Surrogate-model predictions

At the surrogate DFT-r2SCAN level, diffusion of the $\mathrm{Ni_{Ti}}$-$\mathrm{V_{Ti}}$ complex in anatase titanium(IV) oxide (doubly negative) shows a migration barrier of 2.23 eV. At the estimated DFT-r2SCAN level, interstitial H ($\mathrm{H_{i}}$) diffusion in ordered zinc blende In$_{0.5}$Ga$_{0.5}$As (singly negative) shows a migration barrier of 0.72 eV. According to ML-DFT-HSE06, interstitial Pd ($\mathrm{Pd_{i}}$) diffusion in tetragonal zirconium(IV) oxide (net charge +4) has a migration barrier of 2.49 eV. According to estimated DFT-r2SCAN, Cu migration by the vacancy mechanism in ZrN in Fm-3m (rock-salt, on N's site, paired with a vacancy of N) has a migration barrier of 3.52 eV. According to surrogate DFT-HSE06, interstitial N ($\mathrm{N_{i}}$) diffusion in rhombohedral yttrium oxide fluoride (singly negative) has a migration barrier of 1.63 eV. According to ML-predicted DFT-r2SCAN, interstitial C ($\mathrm{C_{i}}$) diffusion in zinc blende ZnSe (net charge 0) has a migration barrier of 0.98 eV. According to ML-DFT-r2SCAN, diffusion of the $\mathrm{Cd_{Ti}}$-$\mathrm{V_{Ti}}$ complex in rock salt titanium(IV) carbide has a migration barrier of 4.83 eV. At the estimated DFT-HSE06 level, interstitial C ($\mathrm{C_{i}}$) diffusion in zircon-type hafnium(IV) silicate (net charge 0) shows a migration barrier of 1.66 eV.